C$_{5}$H$_{10}$N$_{2}$O (Cc); ML-r²SCAN+rVV10; elastic constant (C13): 9 GPa
CoTi2Ga4 (R3m); ML-DFT-r2SCAN; elastic constant (C13): 62 GPa
Cu$_{2}$Ir$_{2}$V (I4/mmm); ML-DFT-r2SCAN; elastic constant (C13): 193 GPa
AlNbPd$_{6}$ (P4/mmm); ML-DFT-r2SCAN; elastic constant (C13): 155 GPa
Mo$_{3}$W$_{4}$Zr (Immm); ML-DFT-r2SCAN; elastic constant (C13): 175 GPa
TiMoNi (P4/nmm); ML-DFT-r2SCAN; elastic constant (C13): 135 GPa
CoRhZr (Imma); ML-DFT-r2SCAN; elastic constant (C13): 145 GPa
AlSn$_{2}$Zr$_{3}$ (P4/mmm); ML-DFT-r2SCAN; elastic constant (C13): 77 GPa
AgBaMgPt (R3m); ML-DFT-r2SCAN; elastic constant (C13): 29 GPa
LaHfNi2P2 (P63/mmc); ML-DFT-r2SCAN; elastic constant (C13): 89 GPa
AgLaOTe (P4/nmm); ML-DFT-r2SCAN; elastic constant (C13): 48 GPa
AlHfMg$_{2}$ (P4/mmm); ML-DFT-r2SCAN; elastic constant (C13): 47 GPa
Ti3Pd3Fe2Mg (R-3m); ML-DFT-r2SCAN; elastic constant (C13): 84 GPa
Ag2PdCuF8 (C2/c); ML-DFT-r2SCAN; elastic constant (C13): 45 GPa
Mg$_{10}$Nb$_{5}$PbTh$_{2}$ (P$\bar{6}$m2); ML-DFT-r2SCAN; elastic constant (C13): 43 GPa
Sc2SnC (Cmcm); ML-DFT-r2SCAN; elastic constant (C13): 57 GPa